Machine-learning estimates, not calculations

With ML-predicted HSE06, we obtain for the V_N-Fe_i complex in BN (F-43m) a pair binding energy (v_N(-1) + Fe_i(0) → v_N–Fe_i(-1)) of 4.06 eV.

Calculations on the Al_In-C_i complex in bixbyite In2O3 with ML-predicted HSE06 yield a binding energy (positive if they attract) (Fermi level at the host's own trapped hole's level) of 0.82 eV.

Calculations on the Be_Ge-Y_Ge complex in α-quartz GeO2 (P3121) with estimated HSE06 yield a binding energy (attraction positive) for Be_Ge(0) + Y_Ge(0) → Be_Ge–Y_Ge(0) of 2.2 eV.

With ML-predicted HSE06, we obtain for a Fe atom at an interstitial site paired with a Fe interstitial in diamond cubic Si (Fd-3m) a binding energy, neutral complex from neutral partners of 0.35 eV.

Calculations on the nearest-neighbour configuration of a single Mo atom replacing Sc and one Ta atom in place of a host Sc atom in bixbyite Sc2O3 with ML-estimated HSE06 yield a binding energy when E_F lies at the conduction band's bottom of 0.49 eV.

With estimated HSE06, we obtain for a complex of In in place of one Ti atom and a Lu atom occupying a Ti site in tetragonal SrTiO3 a binding energy of the complex formed via In_Ti(-1) + Lu_Ti(-1) + h⁺ → In_Ti–Lu_Ti(-1) of 0.03 eV.

Calculations on the B_In-S_P complex in zinc-blende InP with ML-estimated HSE06 yield a binding energy, neutral complex from neutral partners of -0.06 eV.

Calculations on the B_Al-Mg_Al pair in θ-Al2O3 with ML-estimated HSE06 yield a binding energy for E_F pinned at the conduction band's bottom of 0.16 eV.

Calculations on Zn at a Hf site next to a Zn atom occupying a Hf site in Hf0.5Zr0.5O2 in hafnia's polar orthorhombic form, with Hf and Zr in alternate (001) planes with surrogate HSE06 yield a binding energy with pair and constituents neutral of 1.35 eV.

Calculations on substitutional C on the As site in the first coordination shell of Ta occupying one B site in zinc-blende BAs with surrogate HSE06 yield a charge-neutral pair binding energy of 2.52 eV.

With ML-HSE06, we obtain for Be on Si's site next to a vacancy of O in low quartz (SiO2) a neutral binding energy of 5.35 eV.

Calculations on P at a site normally held by Ge in the first coordination shell of B occupying one Ge site in zinc-blende SiGe (F-43m) (an ordered alloy) with ML-predicted HSE06 yield a binding energy with pair and constituents neutral of 1.3 eV.

Calculations on the S_O substitutional defect next to the Cr_i defect in cuprite (Cu2O) with estimated HSE06 yield a charge-neutral pair binding energy of 0.03 eV.

With estimated HSE06, we obtain for a Ni atom at an interstitial site beside a C interstitial in 4H-SiC (P63mc) a binding energy (positive if they attract) (C_i(+1) + Ni_i(0) → C_i–Ni_i(+1)) of 1.39 eV.

With estimated HSE06, we obtain for P on Si's site next to Sn on Si's site in hafnon (HfSiO4) an energy gain upon P_Si(+1) + Sn_Si(0) → P_Si–Sn_Si(+1) of 0.02 eV.

With ML-estimated HSE06, we obtain for a nearest-neighbor pair of substitutional Nb on the In sublattice and Na replacing a Zn atom in crystalline InGaZnO4, with Ga and Zn ordered in rows a binding energy in the neutral charge state of 3.34 eV.